Approximate values from a learned model for possibly hypothetical materials (not calculations)

- Al$_2$Zn$_4$Mg$_3$ (#12): ML-r2SCAN modulus of rigidity (G) 30.4 GPa
- Mo$_8$Zn$_{14}$Be$_2$Zr$_3$Hf$_{21}$ (#4): ML-r2SCAN bulk modulus 133 GPa
- BaLa$_2$O$_4$ (#138), (100)-oriented surface: ML-r2SCAN S adsorption energy (r2SCAN) -0.81 eV
- La$_2$CaSr$_2$Ge$_3$O$_{12}$ (#2): ML-r2SCAN mean κ$_{lat}$ at room temperature with no phonon–isotope scattering (r2SCAN phonon BTE) 1.79 W/m·K
- tetragonal calcium tungstate, H interstitial: ML-HSE06 (remark: further charges may be stable) E(0/-1) - E$_{VBM}$ 4.70 eV
- interface between Bi and AlN (10$\bar{1}$0): ML-r2SCAN with HSE06 band edges (remark: this method failed a lab check) E$_c$ − E$_F$ at the interface 2.77 eV
- Sn$_2$Na$_3$BrF$_6$ (#167), F vacancy defect: ML-HSE06 (remark: further charges may be stable) E(+1/0) - E$_{VBM}$ 2.91 eV
- P4/mmm MnPd (001) contact on Pnma GeS (100): ML-r2SCAN+rVV10 with HSE06 band edges (remark: this method failed a lab check) E$_c$ − E$_F$ at the interface 0.58 eV
- Cd2Sn2HgGeS7 (I-4m2): ML-HSE06 estimated E$_{gap}$ 1.33 eV
- samarium monosulfide (#225), sulfur–samarium anti-site defect pair, charge: 0: ML-r2SCAN+rVV10 E$_f$ (close antisite pair) 10.52 eV
- VAlTa$_3$La$_3$O$_{16}$ (#63): ML-r2SCAN+U (remark: without LO-TO splitting) maximum zone-center phonon frequency (no LO-TO splitting) 936 cm⁻¹
- Fd$\bar{3}$m C (110) covered by R$\bar{3}$ MnTiO$_3$ (10$\bar{1}$4): ML-r2SCAN+rVV10 (remark: this method failed a lab check) interface separation energy 1.81 J m-2
- Sr$_{14}$Ge$_3$As$_{12}$ (#81), neutral Sr vacancy defect, strontium-rich environment: ML-r2SCAN E$_f$ 3.64 eV
- Li$_3$Sc$_2$Fe$_3$Si$_4$Ir$_6$Rh$_2$ (#1), (01$\bar{2}$)-oriented surface: ML-r2SCAN work function 4.06 eV
- Al (110)/single-layer ZrSe$_3$ contact: ML-r2SCAN+rVV10 unrelaxed work of separation W$_{sep}$ 1.30 J m-2
- Cu$_6$CrPd (#2): ML-r2SCAN+rVV10 plasma frequency ω$_p$ 3.74 eV